Predictions of a model fitted to DFT for possibly hypothetical materials:

La8MgGa7O24 in C2 by ML-hybrid DFT (HSE06) → estimated Eg 0.00 eV